Estimated by a model fitted to DFT

ML-predicted r2SCAN+rVV10 run on P63/mcm Zr5Si3(10-10) on Pnma Cr3C2(001) finished: W_sep = 4.19 J m-2